Machine-learning estimates, not calculations

formula & symmetry & case & functional & remark & result \\
\hline
bixbyite In2O3 & - & Cd on In's site next to Ga on In's site & ML-predicted HSE06 & - & binding energy of the neutral pair 0.24 eV \\
rutile TiO2 & - & Sr at a Ti site beside Cl at an O site & ML-HSE06 & - & energy gain upon Cl_O(+3) + Sr_Ti(0) → Cl_O–Sr_Ti(+3) 0.48 eV \\
crystalline InGaZnO4, with Ga and Zn ordered in rows & - & Fe_In-S_O complex & surrogate HSE06 & shallow levels aren't counted & +4/+2 charge-state transition energy above the VBM 0.64 eV \\
2H-WS2 & - & Ga_W-N_S complex & ML-predicted HSE06 & shallow levels aren't counted & 0/-1 ionization level above the VBM 0.27 eV \\
zinc-blende ZnSe & F-43m & Cl on Se's site next to P on Se's site & ML-HSE06 & - & fixed-charge binding energy for Cl_Se(+1) + P_Se(-1) → Cl_Se–P_Se(0) 0.48 eV \\
2H-WSe2 & P63/mmc & carbon interstitial beside substitutional manganese on the tungsten sublattice & surrogate HSE06 & - & Fermi-level-dependent binding energy at the conduction band's bottom 0.62 eV \\
Cu2O & Pn-3m & P on interstitial sites carrying total charge -1, cuprite & ML-estimated r2SCAN & - & migration barrier 0.97 eV \\
ZrSiO4 & I41/amd & Na_Si-Nb_Si pair & ML-estimated HSE06 & - & complex binding energy, Na_Si(0) + Nb_Si(+1) → Na_Si–Nb_Si(+1) 0.46 eV \\